formula  symmetry  system  functional  predicted surface bandgap E$_g$ [eV]
orthorhombic Sc$_2$O$_3$(010) surface  Pna2$_1$  -  ML-r²SCAN  3.70
RbNbTe2  P63/mmc  (21-30) surface  ML-r²SCAN  0.11
monoclinic VPO$_4$(011) surface  P2$_1$/c  -  ML-r2SCAN+U  0.95
hexagonal LiBaSrBiSe(11$\bar{2}$0) surface  P6$_3$mc  -  ML-r²SCAN  1.11
triclinic Ga$_3$TaO$_7$(100) surface  P$\bar{1}$  -  ML-r²SCAN  3.32
hexagonal Y$_3$AlFeS$_7$(10$\bar{1}$0) surface  P6$_3$  -  ML-r²SCAN  0.60
monoclinic Sr$_2$NbN$_3$(001) surface  C2/c  -  ML-r²SCAN  2.25
NiAg2Sn2MoF12  Pm  (10-1) surface  ML-r2SCAN+U  1.86
orthorhombic ZrSn$_2$O$_6$(110) surface  Imm2  -  ML-r²SCAN  2.24
cubic Sc$_3$In$_5$O$_{12}$(110) surface  Ia$\bar{3}$d  -  ML-r²SCAN  1.76
orthorhombic Ac$_3$YO$_3$N$_2$(100) surface  Pnma  -  ML-r²SCAN  0.90
orthorhombic TlNaS(001) surface  Pnma  -  ML-r²SCAN  1.55